Machine-learning estimates for known or invented materials (not first-principles results).

With ML-r²SCAN+rVV10, we obtain for a-Sn₆Ge₆₉Sb₂Te₂₃ (remark: a learned potential made the glass) a Young's modulus of 52.4 GPa.
Calculations on Li12TaNb3O16 (P-1) (at 300 K) with ML-DFT (r2SCAN) yield an isotopically pure lattice thermal conductivity of 2.44 W/(m K).